# Estimates from a network trained on simulations (not first-principles results)

Formula, Symmetry, Case, Method, Remark, Result
Nb3Sb in contact with InGaP2 (110), -, -, ML-DFT-r2SCAN, -, interface energy 0.45 J/m²
rhombohedral SrCu6F12, "R-3, No. 148", "V_Cu⁰ defect, in the copper-rich limit", ML-r²SCAN+rVV10, -, defect formation energy 0.67 eV
SrTh(BO3)2, P-1, "O vacancy, in the growth that favours it most", ML-r²SCAN with HSE06 band edges, further charges may be stable, formation energy with Fermi level in mid gap 1.24 eV
Si7Sn10Hg14As29P2, P4mm, (110) surface, ML-DFT-PBEsol, -, surface energy 0.49 J/m²
triclinic OsTi8Ge15O48, "P1, No. 1", (101) surface plane, ML-DFT-r2SCAN, -, surface energy 0.73 J/m²
CdSbS2Cl, Pnma, Fe on Sb's site, ML-DFT-HSE06, further charges may be stable, transition level above valence band (0/-1) 0.85 eV
orthorhombic Mo2ScC4, "Pnnm, No. 58", (100) surface plane, ML-DFT-r2SCAN, -, surface energy 2.28 J/m²
PbHfO3/PbTiO3 heterostructure on GdScO3(001), -, -, an ML model of a dielectric-dependent hybrid + SOC, this method failed a lab check, electron barrier from the first layer into the second -0.64 eV